Surrogate-model predictions

When interstitial sulfur (S<sub>i</sub>) diffusion in tetragonal ZrO<sub>2</sub> (2- charge state) is calculated with ML-estimated r²SCAN, the migration barrier is 1.31 eV. When a complex of oxygen on the germanium site and phosphorus on the germanium site in zinc-blende SiGe (F-43m) (ordered alloy structure) is calculated with estimated HSE06, the binding energy (positive if they attract) (O_Ge(-2) + P_Ge(+1) → O_Ge–P_Ge(-1)) is 1.12 eV. When interstitial boron (B<sub>i</sub>) diffusion in zinc-blende GaSb (3+ charge state) is calculated with surrogate r²SCAN, the migration barrier is 0.85 eV. We ran ML-estimated r²SCAN on interstitial antimony (Sb<sub>i</sub>) diffusion in wurtzite BeO (1+ charge state) and found that its migration barrier is 1.68 eV. When a complex of molybdenum on the gallium site and a nitrogen interstitial in zinc-blende GaAs is calculated with ML-HSE06 (remark: shallow levels aren't counted), the transition level above valence band (+1/0) is 0.49 eV. When a complex of copper on the hafnium site and scandium on the hafnium site in Hf1 O4 Zr1 (Pc) (ordered alloy structure) is calculated with ML-estimated HSE06, the binding energy (positive if they attract) (Fermi level at mid-gap) is -0.1 eV. When a complex of oxygen on the nitrogen site and tungsten on the gallium site in wurtzite GaN (P6<sub>3</sub>mc) is calculated with surrogate HSE06 (remark: shallow levels aren't counted), the transition level above valence band (+2/+1) is 2.1 eV. We ran ML-estimated HSE06 on a complex of a substitutional silver impurity and a lithium interstitial in diamond cubic Si (Fd-3m) (remark: shallow levels aren't counted) and found that its transition level below conduction band (0/-1) is 0.37 eV. When a complex of a chromium interstitial and an oxygen interstitial in beta-Si<sub>3</sub>N<sub>4</sub> (P6<sub>3</sub>/m) is calculated with surrogate HSE06 (remark: shallow levels aren't counted), the transition level above valence band (+2/+1) is 0.95 eV. We ran surrogate HSE06 on O on P's site next to Ti on In's site in zinc-blende InP (F-43m) and found that its binding energy (positive if they attract) (O_P(+1) + Ti_In(+1) → O_P–Ti_In(+2)) is -0.05 eV. When Si on Hf's site next to interstitial C in HfO2 (Pca21) is calculated with ML-predicted HSE06 (remark: shallow levels aren't counted), the transition level above valence band (0/-2) is 3.91 eV. We ran ML-HSE06 on a complex of a substitutional chlorine impurity and a substitutional phosphorus impurity in C (Fd-3m) and found that its binding energy (positive if they attract) (Cl_C(0) + P_C(+1) → Cl_C–P_C(+1)) is 0.28 eV.